Surrogate-model predictions

Compound & Theory & Work of separation [J/m²] \\
\hline
cubic CoAl(100)/tetragonal MnIr(101) stack & surrogate r²SCAN+rVV10 & 5.32 \\